These calculated values have been blurred a little, so none is exact

| formula | system | functional | remark | result |
|---|---|---|---|---|
| diamond cubic silicon | substitutional Ga dopant next to Cr at an interstitial site | approximate HSE | - | pairing energy for EF at the VBM (energy cost of separating the pair) 0.94 eV |
| monoclinic hafnia | Nb dopant on a Hf site next to a S dopant on an O site | approximate HSE | some electrons of Nb_Hf–S_O(-2) may be the host's own; a level of Nb_Hf–S_O may be missing | pairing energy for (Nb(Hf)-S(O))⁻² formed from Nb(Hf)⁻¹ + S(O)⁻¹ (energy cost of separating the pair) 0.33 eV |
| baddeleyite (zirconium dioxide) | Si dopant on a Zr site next to a Ti dopant on a Zr site | approximate HSE | the host may rearrange around Si_Zr–Ti_Zr(+2) | pairing energy for (Si(Zr)-Ti(Zr))⁺² formed from Si(Zr)⁺¹ + Ti(Zr)⁺¹ (energy cost of separating the pair) -0.18 eV |
| 4H-silicon carbide | F dopant on a C site next to a P dopant on a Si site | approximate HSE | - | (+1/0) CTL above the VBM 1.85 eV |
| monoclinic gallium(III) oxide | Sn dopant on a Ga site next to a Ga vacancy | approximate HSE | Sn_Ga–v_Ga can rearrange into a lower defect; v_Ga can rearrange into a lower defect | pairing energy for (Sn(Ga)-V(Ga))⁰ formed from Sn(Ga)⁺¹ + V(Ga)⁻¹ (energy cost of separating the pair) 1.17 eV |